Estimates for ideal, clean interfaces

With ML-r2SCAN+rVV10, we obtain for Fd-3m ZnRh2O4(110) on F-43m TaRuSb(110) a work of separation of 3.44 J/m².
Calculations on V(111) [Im-3m] with a Hf5Te4(100) [I4/m] overlayer with ML-r2SCAN+rVV10 yield a work of separation of 2.49 J/m².
With ML-r2SCAN+rVV10, we obtain for CoSn(10-10) [P6/mmm] with a ZrAl3(001) [I4/mmm] overlayer a work of separation of 2.95 J/m².
With ML-r2SCAN+rVV10, we obtain for Fm-3m InTe(111) on Im-3m K(111) a work of separation of 1.21 J/m².
Calculations on Li3Sb(110) [Fm-3m] with a K2O(110) [Fm-3m] overlayer with ML-r2SCAN+rVV10 yield a work of separation of 1.1 J/m².
Calculations on Ti5Te4(100) [I4/m] with a PdHg(101) [P4/mmm] overlayer with ML-r2SCAN+rVV10 yield a work of separation of 0.79 J/m².
With ML-r2SCAN+rVV10, we obtain for MoO3(100) [Pnma] with a Co2MnAl(110) [Fm-3m] overlayer (remark: this method failed a lab check: work of separation) a work of separation of 1.85 J/m².
With ML-r2SCAN+rVV10, we obtain for P-421m BaSe3(100) on F-43m InP(111)A a work of separation of 1.01 J/m².
With ML-r2SCAN+rVV10, we obtain for Cu3Al(001) [Pmmn] with a Ru4Si3(010) [Pnma] overlayer a work of separation of 3.23 J/m².
Calculations on Th2N2Te(103) [I4/mmm] with an Ag(100) [Fm-3m] overlayer with ML-r2SCAN+rVV10 (remark: this method failed a lab check: work of separation) yield a work of separation of 1.1 J/m².
Calculations on P63/mmc Zr(10-10) on Pm-3m ScRh3(100) with ML-r2SCAN+rVV10 yield a work of separation of 5.65 J/m².
With ML-r2SCAN+rVV10, we obtain for Pm-3m SrMg(110) on Pm-3m TiRe(110) a work of separation of 2.32 J/m².
With ML-r2SCAN+rVV10, we obtain for TaSb2(20-1) [C2/m] with a Ni2Si(001) [Pnma] overlayer a work of separation of 2.24 J/m².
With ML-r2SCAN+rVV10, we obtain for Pm-3m FeCo(110) on Fm-3m AgBr(100) (remark: this method failed a lab check: work of separation) a work of separation of 1.28 J/m².
With ML-r2SCAN+rVV10, we obtain for SiO2(001) [I-42d] with an Ag(110) [Fm-3m] overlayer (remark: this method failed a lab check: work of separation) a work of separation of 1.21 J/m².
Calculations on Na(110) [Im-3m] with a Mo3Ge(111) [Pm-3n] overlayer with ML-r2SCAN+rVV10 yield a work of separation of 1.46 J/m².
Calculations on Sr3V2O8(01-12) [R-3m] with a ZrB2(11-20) [P6/mmm] overlayer with ML-r2SCAN+rVV10 (remark: this method failed a lab check: work of separation) yield a work of separation of 1.96 J/m².
With ML-r2SCAN+rVV10, we obtain for AgScO2(0001) [R-3m] with a Ta2N(0001) [P-31m] overlayer (remark: this method failed a lab check: work of separation) a work of separation of 2.58 J/m².
With ML-r2SCAN+rVV10, we obtain for I4/mmm WSi2(001) on Fm-3m LiF(100) (remark: this method failed a lab check: work of separation) a work of separation of 0.19 J/m².
With ML-r2SCAN+rVV10, we obtain for Ga2O3(10-11) [R-3c] with a SrWO4(001) [I4_1/a] overlayer a work of separation of 1.04 J/m².
With ML-r2SCAN+rVV10, we obtain for Cccm SrGa2Te4(010) on P-3m1 SnSe2(0001) a work of separation of 0.34 J/m².
With ML-r2SCAN+rVV10, we obtain for LaMg3(110) [Fm-3m] with a Ti2AlN(10-10) [P6_3/mmc] overlayer a work of separation of 1.72 J/m².
Calculations on Ta(110)/β-silicon nitride-structured Si3N4(0001) with ML-r2SCAN+rVV10 (remark: this method failed its lab check) yield a work of separation of 3.6 J/m².
With ML-r2SCAN+rVV10, we obtain for NaYS2(10-14) [R-3m] with a NaInS2(10-14) [R-3m] overlayer a work of separation of 1.14 J/m².
Calculations on Pt3Ge(101) [I4/mcm] with a LaSn3(100) [Pm-3m] overlayer with ML-r2SCAN+rVV10 yield a work of separation of 2.64 J/m².
With ML-r2SCAN+rVV10, we obtain for Cd(0001)/Mg-terminated KMgF3(001) (remark: this method failed a lab check: a work of adhesion's change between two substrates) a work of separation of 0.3 J/m².
With ML-r2SCAN+rVV10, we obtain for OsP2(001) [Pnnm] with a NiTe2(0001) [P-3m1] overlayer (remark: this method failed a lab check: work of separation) a work of separation of 1.35 J/m².
With ML-r2SCAN+rVV10, we obtain for FeSi(100) [P2_13] with a VP(10-10) [P6_3/mmc] overlayer (remark: this method failed a lab check: work of separation) a work of separation of 3.19 J/m².
Calculations on WC(11-20) [P-6m2] with a MoO2(10-1) [P2_1/c] overlayer with ML-r2SCAN+rVV10 yield a work of separation of 3.62 J/m².
With ML-r2SCAN+rVV10, we obtain for Bi2GeTe4(0001) [R-3m] with a Pt3Ge(101) [I4/mcm] overlayer (remark: this method failed a lab check: work of separation) a work of separation of 1.07 J/m².
With ML-r2SCAN+rVV10, we obtain for ZnTiO3(0001) [R-3] with an AlSb(111)B [F-43m] overlayer a work of separation of 1.62 J/m².
Calculations on Ti(10-10) [P6_3/mmc] with an Al(111) [Fm-3m] overlayer with ML-r2SCAN+rVV10 yield a work of separation of 3.44 J/m².